| Crystal | Space group | Method | Hole eff. mass [m₀] |
|---|---|---|---|
| Sn<sub>9</sub>H<sub>13</sub>NaN<sub>4</sub>S<sub>4</sub> | P-1, triclinic | ML-r²SCAN+rVV10 | 1.71 |